Estimates from a network trained on simulations for real and hypothetical materials (not simulated directly)

ML-r2SCAN+rVV10 gives Sc20.9Hf10.2La6.8Al4.7O34.5N23 glass (remark: a learned potential made the glass) a Young's modulus of 131 GPa.
ML-r2SCAN+rVV10 predicts that molybdenum-nickel glass (57 at.% Mo and 43 at.% Ni, ρ = 2.310 g/cm³) (remark: a learned potential made the glass) has a Young's modulus of 187 GPa.
ML-r2SCAN+rVV10 gives amorphous Ta59Ti24Ge17 oxide (remark: a learned potential made the glass) a Young's modulus of 90 GPa.
ML-r2SCAN+rVV10 predicts that Sn18.7Ge14.7O66.7 glass (remark: a learned potential made the glass) has a Young's modulus of 94 GPa.
ML-r2SCAN+rVV10 predicts that amorphous Fe65B35 at 2.334 g/cm³ (remark: a learned potential made the glass) has a Young's modulus of 257 GPa.
ML-r2SCAN+rVV10 gives tin-germanium-sulfur glass (48 at.% Sn, 23 at.% Ge and 29 at.% S) (remark: a learned potential made the glass) a Young's modulus of 44.1 GPa.
ML-r2SCAN+rVV10 gives boron-carbon-nitrogen glass (15 at.% B, 73 at.% C and 12 at.% N, ρ = 3.048 g/cm³) (remark: a learned potential made the glass) a Young's modulus of 617 GPa.
ML-r2SCAN+rVV10 gives Ti15.6Ta10.9Ba7.5O66 glass (remark: a learned potential made the glass) a Young's modulus of 82 GPa.
ML-r2SCAN+rVV10 predicts that amorphous Hf58Nb33Mg9 oxide (remark: a learned potential made the glass) has a Young's modulus of 121 GPa.
ML-r2SCAN+rVV10 predicts that Zr20.1Nb11.3O68.6 glass (remark: a learned potential made the glass) has a Young's modulus of 116 GPa.
ML-r2SCAN+rVV10 gives amorphous Ti63Sb37 oxide (remark: a learned potential made the glass) a Young's modulus of 101 GPa.
ML-r2SCAN predicts that amorphous Co56B37Lu7 (remark: a learned potential made the glass; the modulus is about 15% above a fully relaxed glass's) has a Young's modulus of 197 GPa.
ML-r2SCAN+rVV10 gives calcium-silicon glass (63 at.% Ca and 37 at.% Si, ρ = 1.807 g/cm³) (remark: a learned potential made the glass) a Young's modulus of 34.9 GPa.
ML-r2SCAN predicts that zirconium-iron-boron glass (57 at.% Zr, 13 at.% Fe and 30 at.% B) (remark: a learned potential made the glass; the modulus is about 15% above a fully relaxed glass's) has a Young's modulus of 113 GPa.
ML-r2SCAN+rVV10 gives Ga24.2Al10.2Si4.7O60.9 glass (remark: a learned potential made the glass) a Young's modulus of 115 GPa.
ML-r2SCAN+rVV10 predicts that Al26.5Sr11.4Hf7.8O29.3N25 glass (remark: a learned potential made the glass) has a Young's modulus of 122 GPa.